# Predictions of a model fitted to DFT

When amorphous silicon strontium oxynitride (Sr/(Si+Sr) = 0.34, N/(N+O) = 0.33) is calculated with an ML model of a learned potential, the density is 3.36 g/cm³.
We ran an ML model of a learned potential on amorphous Ge13Si10As12Ga52Se13 and found that its density is 4.69 g/cm³.
We ran an ML model of a learned potential on a-Al₀.₅Si₀.₄₅Ti₀.₀₅O₁.₇₅ and found that its density is 2.52 g/cm³.
When amorphous S50Sc42Ta8 oxynitride with 27% N is calculated with an ML model of a learned potential, the density is 3.97 g/cm³.
We ran an ML model of a learned potential on amorphous magnesium silicon oxynitride (Si/(Mg+Si) = 0.31, N/(N+O) = 0.27) and found that its density is 2.86 g/cm³.
When amorphous silicon yttrium oxynitride (Y/(Si+Y) = 0.37, N/(N+O) = 0.22) is calculated with an ML model of a learned potential, the density is 3.63 g/cm³.
When amorphous As22Ge17Sb47Se14 is calculated with an ML model of a learned potential, the density is 5.49 g/cm³.
We ran an ML model of a learned potential on amorphous Ge25Si12Te63 and found that its density is 4.91 g/cm³.
We ran an ML model of a learned potential on amorphous Si16Sb84 and found that its density is 5.38 g/cm³.
We ran an ML model of a learned potential on a-Si₀.₄₆Al₀.₂₉Y₀.₂₅O₁.₇₃ and found that its density is 3.19 g/cm³.
When a-Si₀.₁As₀.₁₉Te₀.₃₁Se₀.₄ is calculated with an ML model of a learned potential, the density is 4.43 g/cm³.
When a-Ga₀.₁₃Ge₀.₁₂As₀.₁₄Te₀.₂₂Se₀.₃₉ is calculated with an ML model of a learned potential, the density is 4.73 g/cm³.
When a-Te₀.₅₄Sr₀.₄₆O₁.₅₄ is calculated with an ML model of a learned potential, the density is 4.52 g/cm³.
We ran an ML model of a learned potential on a-Ta₀.₄₇Si₀.₄₁Sc₀.₁₂O₂.₁₇₅ and found that its density is 4.72 g/cm³.
We ran an ML model of a learned potential on a-Ta₀.₂Ge₀.₂₈Te₀.₁₆Se₀.₃₆ and found that its density is 5.31 g/cm³.
When amorphous S7Ta6Se81Te6 is calculated with an ML model of a learned potential, the density is 4.24 g/cm³.
When amorphous yttrium silicon magnesium oxynitride (Si/(Y+Si+Mg) = 0.34, Mg/(Y+Si+Mg) = 0.22, N/(N+O) = 0.18) is calculated with an ML model of a learned potential, the density is 4.03 g/cm³.
We ran an ML model of a learned potential on a-Ga₀.₂Ge₀.₀₉Sb₀.₀₃Se₀.₆₈ and found that its density is 4.44 g/cm³.
When amorphous As33Ga9Ge5Se45S8 is calculated with an ML model of a learned potential, the density is 4.25 g/cm³.
When a-As₀.₂₇Te₀.₂₅Se₀.₄₈ is calculated with an ML model of a learned potential, the density is 4.67 g/cm³.
We ran an ML model of a learned potential on a-Si₀.₀₉As₀.₁₆Sb₀.₁₇Te₀.₂₄Se₀.₃₄ and found that its density is 4.72 g/cm³.
We ran an ML model of a learned potential on amorphous aluminum silicon oxynitride (Si/(Al+Si) = 0.49, N/(N+O) = 0.27) and found that its density is 2.76 g/cm³.
When amorphous Si72La28 oxynitride with 36% N is calculated with an ML model of a learned potential, the density is 3.92 g/cm³.
We ran an ML model of a learned potential on amorphous Ru45Y41Se10Ta4 oxide and found that its density is 4.91 g/cm³.
When a-Si₀.₇₉La₀.₂₁O₁.₉ is calculated with an ML model of a learned potential, the density is 3.07 g/cm³.
When a-Sb₀.₂₈Te₀.₃Se₀.₄₂ is calculated with an ML model of a learned potential, the density is 5.43 g/cm³.
We ran an ML model of a learned potential on amorphous Al45Sr31La24 oxide and found that its density is 4.30 g/cm³.
When amorphous germanium aluminum tantalum oxynitride (Al/(Ge+Al+Ta) = 0.31, Ta/(Ge+Al+Ta) = 0.16, N/(N+O) = 0.12) is calculated with an ML model of a learned potential, the density is 4.20 g/cm³.
We ran an ML model of a learned potential on a-Si₀.₃₄Te₀.₆₆ and found that its density is 4.22 g/cm³.
We ran an ML model of a learned potential on a-Sr₀.₆₆Si₀.₂₂La₀.₁₂O₁.₂₈ and found that its density is 4.34 g/cm³.
When amorphous Si45Sr32Mg23 oxide is calculated with an ML model of a learned potential, the density is 3.31 g/cm³.
When a-Ge₀.₁₁Si₀.₃₅S₀.₅₄ is calculated with an ML model of a learned potential, the density is 2.04 g/cm³.